Properties predicted by machine learning for possibly hypothetical materials (not first-principles results).

When C_O in lithium calcium germanate in I4̄2m, tetragonal is calculated with ML-DD-RSH-CAM (remark: further charges may be stable), the (1+/0) charge transition level above the VBM is 4.2 eV. We ran ML-HSE on non-crystalline Ga₃₂Te₅₉Se₉ (remark: a learned potential made the glass) and found that its estimated electronic gap not counting tail states is 1.6 eV. We ran ML-r²SCAN on V₂AgGa₂Al₂ in C2/m, monoclinic and found that its ΔE_f is -0.2 eV/atom. We ran ML-HSEsol on SnTa₂O₆ in C2, monoclinic and found that its ΔE_f is -2.6 eV/atom. We ran ML-r2SCAN+rVV10 with HSE06 band edges on monolayer WSe2 on Ti3C2Cl2 (remark: this method failed a lab check) and found that its Φ_Bn is 1.1 eV. We ran ML-r²SCAN on Ba₅Zr₃F₂₂ in P2₁2₁2, orthorhombic and found that its hole effective mass is 32 m_0. We ran ML-r²SCAN on a Sb contact on AlGaSb₂(110) and found that its interface energy per unit area is 0.6 J m⁻². When Ba₂PaSi₆ in P6/mmm, hexagonal is calculated with ML-r²SCAN, the free-carrier plasma frequency is 4.0 eV. When a neutral O vacancy in PtRhO2 in R-3m (O-rich) is calculated with ML-r²SCAN, the formation enthalpy is 3.1 eV. When amorphous La42.2O46.8N11 is calculated with ML-r2SCAN+rVV10 (remark: a learned potential made the glass), the mass density is 6.1 g/cc. When La(111) [Fm3̄m]/YVO₄(100) [I4₁/amd] is calculated with ML-r2SCAN+rVV10 with HSE06 band edges (remark: this method failed a lab check), the Φ_Bn is 0.3 eV. When KTlO in C2/m is calculated with ML-r2SCAN+rVV10, the bulk modulus K is 28 GPa. When a pair of Ga_S and S_Ga antisite defects in Ag₉GaS₆ in P1, triclinic (charge: 0) is calculated with ML-r2SCAN+rVV10, the close anti-site pair energy is 2.7 eV. When a ZrNi₂Si₂ contact on CdZnTe₂(001) is calculated with ML-r2SCAN with HSE06 band edges (remark: this method failed a lab check), the Φ_Bn is 0.9 eV. We ran ML-HSE on Li₂Ba₄Cd₃P₆ in Cmcm, orthorhombic and found that its estimated E_gap is 1.1 eV. When TlGeScCl₆ in P312, trigonal is calculated with ML-r2SCAN+U+rVV10, the hole effective mass is 2.7 m_0.